Surrogate-model predictions

With surrogate r2SCAN+rVV10, we obtain for α-Ta(110) deposited on SiO2(100) [I-42d] (remark: this method failed a lab check: work of separation) a work of separation of 2.75 J/m². With surrogate r2SCAN+rVV10, we obtain for α-W(110) deposited on CrB-type TaB(001) a work of separation of 5.48 J/m².